ML-r²SCAN+rVV10 gives the interface between Rh(001) and bixbyite-structured Y2O3(110) (remark: this method failed a lab check) an interfacial work of separation of 1.78 J/m².

ML-r²SCAN+rVV10 predicts that Al(001) on OsB2(110) (ruthenium diboride structure) (remark: this method failed a lab check) has an interfacial work of separation of 3.00 J/m².

ML-r²SCAN+rVV10 gives the interface between Pt(001) and fluorite-structured CoSi2(110) (remark: this method failed a lab check) an interfacial work of separation of 4.77 J/m².

ML-r²SCAN+rVV10 gives the interface between Tl(0001) and MoSi-terminated W5Si3-structured Mo5Si3(110) (remark: this method failed a lab check) an interfacial work of separation of 1.76 J/m².

ML-r²SCAN+rVV10 gives the interface between K(110) and sinoite-structured Si2N2O(110) (remark: this method failed a lab check) an interfacial work of separation of 1.17 J/m².

ML-r²SCAN+rVV10 gives the interface between In(101) and molybdenum disilicide-structured WSi2(110) (remark: this method failed a lab check) an interfacial work of separation of 1.82 J/m².

ML-r²SCAN+rVV10 gives the interface between Pd(111) and TiO2(001) (anatase type) (remark: this method failed a lab check) an interfacial work of separation of 1.30 J/m².

ML-r²SCAN+rVV10 gives the interface between La(001) and shcherbinaite-structured V2O5(001) (remark: this method failed a lab check) an interfacial work of separation of 4.22 J/m².

ML-r²SCAN+rVV10 predicts that the interface between Cd(0001) and pseudobrookite-structured Ta3N5(011) (remark: this method failed a lab check) has an interfacial work of separation of 0.70 J/m².

ML-r²SCAN+rVV10 predicts that the interface between RuAl(110) and scheelite-structured HfGeO4(001) (remark: this method failed a lab check) has an interfacial work of separation of 1.48 J/m².

ML-r²SCAN+rVV10 gives Pb(001) on KBr(001) (rock salt structure) (remark: this method failed a lab check) an interfacial work of separation of 0.22 J/m².

ML-r²SCAN+rVV10 gives the interface between CuAu(101) and Sr-terminated orthorhombic perovskite-structured SrHfO3(101) (remark: this method failed a lab check) an interfacial work of separation of 0.97 J/m².

ML-r²SCAN+rVV10 predicts that the interface between Al3Sc(111) and MnP-structured NiSi(111) (remark: this method failed a lab check) has an interfacial work of separation of 2.74 J/m².

ML-r²SCAN+rVV10 gives Bi(0001) on Sr-ended SrHfO3(101) (orthorhombic perovskite structure) (remark: this method failed a lab check) an interfacial work of separation of 0.38 J/m².

ML-r²SCAN+rVV10 predicts that Fe(110) on LaGaO3(100) (orthorhombic perovskite structure) (remark: this method failed a lab check) has an interfacial work of separation of 2.01 J/m².

ML-r²SCAN+rVV10 gives the interface between Sn(100) and monoclinic tungsten trioxide-structured WO3(−101) (remark: this method failed a lab check) an interfacial work of separation of 0.49 J/m².